Surrogate-model predictions

## silicon, nearest-neighbor pair of a Ca_Si substitution and Ag in place of one Si atom
estimated HSE06 results
defect-pair binding energy for Ag_Si(0) + Ca_Si(0) → Ag_Si–Ca_Si(0): 2 eV

## β-Ga2O3, Ge on Ga's site next to interstitial Cu
surrogate HSE06 results
binding energy (attraction positive) for Ge_Ga(+1) + Cu_i(+2) → Ge_Ga–Cu_i(+3): -0.79 eV

## GeO2 (space group P42/mnm), mobile interstitial B in charge state +3, rutile
ML-r2SCAN results
migration energy: 1.04 eV

## A-type La2O3, F at a site normally held by O with the Ba-on-La substitution as its nearest neighbour
ML-estimated HSE06 results
remark: shallow levels aren't counted
transition level above valence band (0/-2): 5.08 eV

## monoclinic HfO2 (space group P21/c), complex of the Y-on-Hf substitution and the Na interstitial at nearest-neighbour separation
ML-predicted HSE06 results
binding energy (positive if they attract) (between neutral defects): 5.36 eV

## B1 MgO, Lu substituting for Mg next to a vacancy on the Mg sublattice
ML-HSE06 results
binding energy when E_F lies at the valence band's top: 0.08 eV

## HfZrO4 (space group Pc), rhenium replacing a zirconium atom beside lutetium replacing a zirconium atom, an ordered alloy
surrogate HSE06 results
remark: shallow levels aren't counted
-1/-2 level, VBM-referenced: 4.7 eV

## corundum (Al2O3), Y on Al's site next to Zr on Al's site
ML-predicted HSE06 results
charge-conserving binding energy for Y_Al(0) + Zr_Al(-1) + e⁻ → Y_Al–Zr_Al(-2): 0.97 eV